Estimates for ideal, clean interfaces

Calculations on tetragonal BaHBr(001) on cubic CdSe(110) with estimated r²SCAN+rVV10 yield a work of interfacial separation of 0.23 J/m^2.

With estimated r²SCAN+rVV10, we obtain for orthorhombic La2TiO5(100) on orthorhombic LaRhO3(100) a work of interfacial separation of 2.06 J/m^2.

With estimated r²SCAN+rVV10, we obtain for tetragonal Hf2Si(211) on cubic Cr(111) a work of interfacial separation of 3.51 J/m^2.

Calculations on cubic ZrC(100) on orthorhombic PbBr2(001) with estimated r²SCAN+rVV10 (remark: this method failed a lab check: work of separation) yield a work of interfacial separation of 0.54 J/m^2.

Calculations on P63/mmc Co(10-10) on P42/nmc Nb4O5(100) with estimated r²SCAN+rVV10 yield a work of interfacial separation of 3.7 J/m^2.

With estimated r²SCAN+rVV10, we obtain for P-31m SrSb2O6(10-12) on I-42m Cu2HgGeS4(001) a work of interfacial separation of 0.82 J/m^2.

Calculations on tetragonal Ti2N(111) on hexagonal Dy(0001) with estimated r²SCAN+rVV10 yield a work of interfacial separation of 3.03 J/m^2.

Calculations on cubic Rh2P(110) on tetragonal SnO2(110) with estimated r²SCAN+rVV10 (remark: this method failed a lab check: work of separation) yield a work of interfacial separation of 1.36 J/m^2.

Calculations on cubic HoHg(111) on orthorhombic YSi(001) with estimated r²SCAN+rVV10 yield a work of interfacial separation of 2 J/m^2.

With estimated r²SCAN+rVV10, we obtain for hexagonal Ti(10-11) on cubic MgAu(110) a work of interfacial separation of 2.92 J/m^2.

Calculations on Cmcm LaRh(010) on Cmce Ga(111) with estimated r²SCAN+rVV10 yield a work of interfacial separation of 2.3 J/m^2.

With estimated r²SCAN+rVV10, we obtain for orthorhombic V3B4(001) on tetragonal NbAs(001) a work of interfacial separation of 4.46 J/m^2.

Calculations on orthorhombic Hf3AlN(001) on cubic NdB6(111) with estimated r²SCAN+rVV10 yield a work of interfacial separation of 2.58 J/m^2.

With estimated r²SCAN+rVV10, we obtain for tetragonal TaRu(110) on orthorhombic PdGe(101) a work of interfacial separation of 3.9 J/m^2.

With estimated r²SCAN+rVV10, we obtain for rhombohedral CrGeTe3(0001) on InSe(0001) [P63/mmc] a work of interfacial separation of 0.27 J/m^2.

With estimated r²SCAN+rVV10, we obtain for Sr(111) on top of Si-terminated La2SiO5(010) (X1 oxyorthosilicate type) (remark: this method failed a lab check: a work of adhesion's change between two substrates) a work of separation (WoS) of 0.79 J/m^2.

With estimated r²SCAN+rVV10, we obtain for cubic TmTl(100) on trigonal Ho2O2Se(01-11) (remark: this method failed a lab check: work of separation) a work of interfacial separation of 2.37 J/m^2.

Calculations on Pt(111) on top of SrMoO3(110) (cubic perovskite type) with estimated r²SCAN+rVV10 (remark: this method has passed no lab check, and failed one on pairs that react) yield a work of separation (WoS) of 2 J/m^2.

Calculations on cubic Pb(100) on orthorhombic CaTiO3(010) with estimated r²SCAN+rVV10 (remark: this method failed a lab check: work of separation) yield a work of interfacial separation of 0.54 J/m^2.

With estimated r²SCAN+rVV10, we obtain for Cmcm HfSi2(010) on Fm-3m LaN(100) (remark: this method failed a lab check: work of separation) a work of interfacial separation of 3.65 J/m^2.

With estimated r²SCAN+rVV10, we obtain for cubic ThGe(100) on cubic SrSe(100) (remark: this method failed a lab check: work of separation) a work of interfacial separation of 1.33 J/m^2.

With estimated r²SCAN+rVV10, we obtain for Ca(111) on top of Ta2B(101) (CuAl2 type) (remark: this method has passed no lab check, and failed one on pairs that react) a work of separation (WoS) of 2.3 J/m^2.

With estimated r²SCAN+rVV10, we obtain for hexagonal VB2(10-11) on cubic ScSe(100) a work of interfacial separation of 1.89 J/m^2.

Calculations on P21/c Co2Al9(001) on P4/nmm TmOI(001) with estimated r²SCAN+rVV10 (remark: this method failed a lab check: work of separation) yield a work of interfacial separation of 0.46 J/m^2.